According to ML-HSE06, Cl$_\text{S}$ in antimony trisulfide (Sb$_{2}$S$_{3}$) (P$\bar{1}$) (remark: further charges may be stable) has a (0/1−) defect level above the top of the valence band of 1.79 eV. At the ML-HSE06 level, C$_\text{O}$ in manganese metagermanate (MnGeO$_{3}$) (P$\bar{3}$1m) (remark: further charges may be stable) shows a (0/1−) defect level above the top of the valence band of 1.79 eV. According to ML-r2SCAN with HSE06 band edges, Al$_\text{Ca}$ in grossular garnet Ca$_{3}$Al$_{2}$Si$_{3}$O$_{12}$ (remark: further charges may be stable) has a (0/1−) defect level above the top of the valence band of 6.62 eV. At the ML-r2SCAN+rVV10 with HSE06 band edges level, Ge$_\text{As}$ in Ba$_{3}$As$_{14}$ (P2$_{1}$/c) (remark: further charges may be stable) shows a (0/1−) defect level above the top of the valence band of 0.33 eV. According to ML-r2SCAN+rVV10 with HSE06 band edges, P on Se's site in KAuSe (Cmcm) (remark: further charges may be stable) has a (0/1−) defect level above the top of the valence band of 1.47 eV. According to ML-HSE06, C$_\text{As}$ in Cs$_{3}$BAs$_{2}$ (P4/m) (remark: further charges may be stable) has a (0/1−) defect level above the top of the valence band of 1.17 eV. According to ML-r2SCAN with HSE06 band edges, V$_\text{S}$ in ordered Ge$_{0.75}$Si$_{0.25}$S$_{2}$ (P3$_{2}$21) (remark: further charges may be stable) has a (0/1−) defect level above the top of the valence band of 2.49 eV. At the ML-DD-RSH-CAM level, Pb on Sb's site in SiGe2Sb4O12 (P21/c) (remark: further charges may be stable) shows a (0/1−) defect level above the top of the valence band of 1.86 eV. According to ML-DD-RSH-CAM, Mg$_\text{Sc}$ in scandium niobate (ScNbO$_{4}$) (P2/c) (remark: further charges may be stable) has a (0/1−) defect level above the top of the valence band of 1.72 eV. According to ML-r2SCAN with HSE06 band edges, Al$_\text{Ge}$ in Zn$_{2}$Ge$_{2}$AsP$_{3}$ (C2) (remark: further charges may be stable) has a (0/1−) defect level above the top of the valence band of 0.02 eV. According to ML-HSE06, Na$_\text{Ba}$ in BaMgAsF (P4/nmm) (remark: further charges may be stable) has a (0/1−) defect level above the top of the valence band of 0.05 eV. At the ML-HSE06 level, C$_\text{O}$ in ordered Mg$_{0.125}$Zn$_{0.875}$O (P3m1) (remark: further charges may be stable) shows a (0/1−) defect level above the top of the valence band of 2.33 eV. At the ML-r2SCAN+rVV10 with HSE06 band edges level, Rh$_\text{Zn}$ in Tb$_{2}$ZnTeSe$_{3}$ (F$\bar{4}$3m) (remark: further charges may be stable; 4f levels left out) shows a (0/1−) defect level above the top of the valence band of 1.01 eV. According to ML-r2SCAN with HSE06 band edges, O$_\text{F}$ in SrNiF$_{6}$ (R$\bar{3}$m) (remark: further charges may be stable) has a (0/1−) defect level above the top of the valence band of 3.61 eV. According to ML-r2SCAN with HSE06 band edges, Ni$_\text{Cr}$ in Cd$_{2}$Cr$_{3}$IrS$_{8}$ (R$\bar{3}$m) (remark: further charges may be stable) has a (0/1−) defect level above the top of the valence band of 1.06 eV. According to ML-HSE06, Sc on Zr's site in Zr3N4 (I-43d) (remark: further charges may be stable) has a (0/1−) defect level above the top of the valence band of 0.00 eV. According to ML-HSE06, V$_\text{O}$ in M-dysprosium tantalate (remark: further charges may be stable; 4f levels left out) has a (0/1−) defect level above the top of the valence band of 5.18 eV. According to ML-DD-RSH-CAM, H$_\text{i}$ in Mg$_{3}$WO$_{6}$ (R$\bar{3}$) (remark: further charges may be stable) has a (0/1−) defect level above the top of the valence band of 5.66 eV. According to ML-HSE06, Mg$_\text{Li}$ in cation-ordered rock-salt lithium orthoniobate (remark: further charges may be stable) has a (0/1−) defect level above the top of the valence band of 4.89 eV. At the ML-r2SCAN with HSE06 band edges level, V$_\text{Se}$ in yttrium(III) selenide (Y$_{2}$Se$_{3}$) (Ia$\bar{3}$) (remark: further charges may be stable) shows a (0/1−) defect level above the top of the valence band of 2.68 eV. According to ML-r2SCAN with HSE06 band edges, Li$_\text{Be}$ in MgBeSe$_{2}$ (I$\bar{4}$2d) (remark: further charges may be stable) has a (0/1−) defect level above the top of the valence band of 0.78 eV. At the ML-r2SCAN with HSE06 band edges level, Al$_\text{Ge}$ in Sr$_{3}$Mg$_{3}$GeP$_{6}$ (R3m) (remark: further charges may be stable) shows a (0/1−) defect level above the top of the valence band of 0.14 eV. According to ML-r2SCAN with HSE06 band edges, Al on Si's site in SiC (F-43m) (remark: further charges may be stable) has a (0/1−) defect level above the top of the valence band of 0.22 eV. At the ML-r2SCAN with HSE06 band edges level, substitutional vanadium on the W site in calcium tungstate (CaWO$_{4}$) (I4$_{1}$/a) (remark: further charges may be stable) shows a (0/1−) defect level above the top of the valence band of 1.68 eV. According to ML-HSE06, H$_\text{i}$ in Zr$_{3}$SnO$_{8}$ (I$\bar{4}$2m) (remark: further charges may be stable) has a (0/1−) defect level above the top of the valence band of 4.25 eV. According to ML-r2SCAN+rVV10 with HSE06 band edges, P$_\text{Se}$ in InSbSe (Pm) (remark: further charges may be stable) has a (0/1−) defect level above the top of the valence band of 0.17 eV. At the ML-r2SCAN with HSE06 band edges level, P$_\text{Si}$ in TiFeRuSi (F$\bar{4}$3m) (remark: further charges may be stable) shows a (0/1−) defect level above the top of the valence band of 1.19 eV. According to ML-DD-RSH-CAM, C$_\text{O}$ in SrVO$_{2}$(SeO$_{3}$)F (Pbca) (remark: further charges may be stable) has a (0/1−) defect level above the top of the valence band of 4.24 eV. At the ML-HSE06 level, Al$_\text{Ta}$ in fergusonite terbium tantalate (remark: further charges may be stable; 4f levels left out) shows a (0/1−) defect level above the top of the valence band of 1.13 eV. At the ML-r2SCAN+rVV10 with HSE06 band edges level, I on S's site in Cs8Sb2S (Immm) (remark: further charges may be stable) shows a (0/1−) defect level above the top of the valence band of 1.46 eV. According to ML-HSE06, V$_\text{Ca}$ in Ca$_{2}$O$_{5}$ (P2$_{1}$/m) (remark: further charges may be stable) has a (0/1−) defect level above the top of the valence band of 0.80 eV. At the ML-HSE06 level, Al on Zr's site in ZrTiO4 (P2/c) (remark: further charges may be stable) shows a (0/1−) defect level above the top of the valence band of 0.83 eV.